ML-r2SCAN+U gives TiO(NO3)2 (P3_1, trigonal) a formation energy of -1.13 eV/atom. ML-r²SCAN gives Na5Li5Ir2O12 (C2/m) a formation energy of -1.51 eV/atom. ML-r2SCAN+rVV10 gives Ba9Sr3Au2N2 (C2/m, monoclinic) a formation energy of -0.41 eV/atom. ML-r²SCAN predicts that CdSb2PbF14 (R3) has a formation energy of -2.54 eV/atom. ML-r2SCAN+U predicts that Mg2Mn3O8 (P6_3mc, hexagonal) has a formation energy of -2.23 eV/atom. ML-r2SCAN+U predicts that Sr6CuFe2WO14 (C2, monoclinic) has a formation energy of -2.52 eV/atom. ML-r²SCAN gives Ca2B (C2/m) a formation energy of -0.11 eV/atom. ML-r²SCAN predicts that MgHfNi2Ga4 (Amm2, orthorhombic) has a formation energy of -0.45 eV/atom. ML-r²SCAN gives HfMnCo2 (P4/mmm, tetragonal) a formation energy of -0.30 eV/atom. ML-r2SCAN+rVV10 predicts that Cd2Nb2Se5 (P3, trigonal) has a formation energy of -0.80 eV/atom. ML-r²SCAN predicts that Rb2ClF·2H2O (Pmm2, orthorhombic) has a formation energy of -1.63 eV/atom. ML-r²SCAN gives Ba5Zn5In2 (C2/m, monoclinic) a formation energy of -0.26 eV/atom.